Estimated by a model fitted to DFT

formula & method & remark & work of separation per unit area [J m⁻²] \\
\hline
hexagonal WC(112̄0)/trigonal AlPO₄(0001) & estimated r²SCAN+rVV10 & this method failed a lab check: work of separation & 2.37 \\
P63/m Nb3Te4(10-10) on Cmcm ZrSi(010) & estimated r²SCAN+rVV10 & - & 1.43 \\
hexagonal YGa₂(101̄1)/hexagonal CaAgAs(101̄0) & estimated r²SCAN+rVV10 & this method failed a lab check: work of separation & 1.89 \\
monoclinic TaSe₃(101̄)/cubic PbS(110) & estimated r²SCAN+rVV10 & this method failed a lab check: work of separation & 0.32 \\
orthorhombic PtGe(101)/NaCl-type InTe(111) & estimated r²SCAN+rVV10 & - & 1.65 \\
orthorhombic Ru₂Si(001)/trigonal MgI₂(0001) & estimated r²SCAN+rVV10 & this method failed a lab check: work of separation & 0.35 \\
Cmcm YSi(111) on R-3m Ba3P2O8(01-15) & estimated r²SCAN+rVV10 & this method failed a lab check: work of separation & 1.17 \\
F-43m NiMnSb(110) on Fm-3m Al(100) & estimated r²SCAN+rVV10 & - & 2.19 \\
cubic FeNi₃(110)/tetragonal SrMoO₄(112) & estimated r²SCAN+rVV10 & this method failed a lab check: work of separation & 1.24 \\
cubic LaPt₂(100)/orthorhombic YGe₃(010) & estimated r²SCAN+rVV10 & - & 2.95 \\
cubic Ca(100)/cubic BeSe(100) & estimated r²SCAN+rVV10 & this method failed a lab check: work of separation & 1.32 \\
tetragonal Zr₃GeO₈(103)/tetragonal Ba₄As₂O(101) & estimated r²SCAN+rVV10 & - & 1.93 \\